Q: What does ML-r²SCAN with hybrid band edges give for the a-Be₀.₈Ta₀.₂O₁.₁₁N₀.₁₂/GaN interface (remark: a learned potential made the glass; this method failed a lab check)?
A: The electron barrier is 1.9 eV.

Q: What does ML-r²SCAN with hybrid band edges give for the a-Sn₀.₈B₀.₂O₁.₃₈N₀.₃₅/GaN interface (remark: a learned potential made the glass; this method failed a lab check)?
A: The electron barrier is -0.3 eV.

Task: estimate the ML-r²SCAN with hybrid band edges result for the a-In₀.₅Ta₀.₅O₁.₇₁N₀.₁₉/GaN interface (remark: a learned potential made the glass; this method failed a lab check).
Answer: electron barrier 0.2 eV

Task: estimate the ML-r²SCAN with hybrid band edges result for amorphous Hf0.8Si0.2O2 on SiGe3 (remark: a learned potential made the glass; this method failed a lab check).
Answer: electron barrier 2.6 eV

Task: estimate the ML-r²SCAN with hybrid band edges result for the a-Nb₀.₆Ti₀.₄O₁.₄N₀.₆/InSb interface (remark: a learned potential made the glass; this method failed a lab check).
Answer: electron barrier 1.3 eV

Q: What does ML-r²SCAN with hybrid band edges give for the a-Ba₀.₉Lu₀.₁O₁.₀₅/GaN interface (remark: a learned potential made the glass; this method failed a lab check)?
A: The electron barrier is 0.8 eV.

Q: What does ML-r²SCAN with hybrid band edges give for the a-Si₀.₆Ti₀.₄O₂/4H-SiC interface (remark: a learned potential made the glass; this method failed a lab check)?
A: The electron barrier is 0.9 eV.

Task: estimate the ML-r²SCAN with hybrid band edges result for the a-Ga₀.₅Si₀.₅O₁.₀₇N₀.₄₆/4H-SiC interface (remark: a learned potential made the glass; this method failed a lab check).
Answer: electron barrier 0.4 eV

Q: What does ML-r²SCAN with hybrid band edges give for amorphous Y0.9Ge0.1O1.55 on GaN (remark: a learned potential made the glass; this method failed a lab check)?
A: The electron barrier is 1.4 eV.

Task: estimate the ML-r²SCAN with hybrid band edges result for the a-Ta₀.₆Si₀.₄O₂.₃/single-layer MoSe₂ interface (remark: a learned potential made the glass; this method failed a lab check).
Answer: electron barrier 0.8 eV

Task: estimate the ML-r²SCAN with hybrid band edges result for amorphous La0.8P0.2O1.7 on InP (remark: a learned potential made the glass; this method failed a lab check).
Answer: electron barrier 3.1 eV

Q: What does ML-r²SCAN with hybrid band edges give for the a-Zr₀.₉N₀.₁O₁.₉/GaN interface (remark: a learned potential made the glass; this method failed a lab check)?
A: The electron barrier is 1.2 eV.